Compound  Symmetry  Case  Theory  Remark  Result
BiSbWO6  P-6  -  ML-DFT (r2SCAN)  -  hole mass 2.17 mₑ
Li2PtH2(116) surface  I4/mmm  -  ML-DFT (r2SCAN)  -  specific surface energy 0.65 J m⁻²
Ga4Si5  Pnnm  at 300 K  ML-DFT (r2SCAN)  -  isotopically pure κ_ph 7.5 W/mK
Al0.75Ga0.25As0.3125P0.5625Sb0.125/In0.9375Al0.0625As0.3125P0.6875 heterostructure, pseudomorphic on Si0.5Ge0.5(001)  -  -  ML-HSE06 + spin-orbit coupling  this method failed a lab check  conduction band lineup (In0.9375Al0.0625As0.3125P0.6875 measured from Al0.75Ga0.25As0.3125P0.5625Sb0.125) -0.20 eV
glassy Nb2O5-MgO-SiO2 (30.7 mol% Nb2O5 and 11.8 mol% SiO2, balance MgO)  -  -  ML-r²SCAN+rVV10  a learned potential made the glass  Young modulus 95 GPa
Fm-3m NaBr(100) on Fm-3m CeO2(110)  -  -  ML-r²SCAN+rVV10 with HSE06 band edges  -  valence band lineup (NaBr measured from CeO2) 0.35 eV
Mn2CdSe6  P-31m  neutral cadmium vacancy, in the cadmium-rich limit  ML-DFT (r2SCAN)  -  E_f 2.36 eV
a-Ti0.9Sc0.1O1.95/4H-SiC interface  -  -  ML-r²SCAN with hybrid band edges  a learned potential made the glass; this method failed a lab check  conduction band lineup (Ti0.9Sc0.1O1.95 measured from 4H-SiC) -0.40 eV
Mo8Al7Ge5  P1  -  ML-DFT (r2SCAN)  -  bulk modulus B_0 181 GPa
AsGeSe3  C2/m  -  ML-r²SCAN+rVV10  -  ΔE_f -0.12 eV atom⁻¹
diamond (110) with a Re3B overlayer  -  -  ML-r²SCAN with HSE06 band edges  this method failed a lab check  n-type barrier height 4.35 eV
SrCa2F7(310) surface  Cm  from the bulk band edges  ML-DFT (r2SCAN)  -  ionisation energy 8.15 eV